According to ML-HSE06 hybrid DFT, Cd2ZnO3 in P-42m, No. 111 has a high-frequency dielectric constant of 4.72. At the ML-r2SCAN meta-GGA level, ZrSn6GeO16 in P21 shows a clamped-ion permittivity ε∞ computed with the r2SCAN functional of 4.21.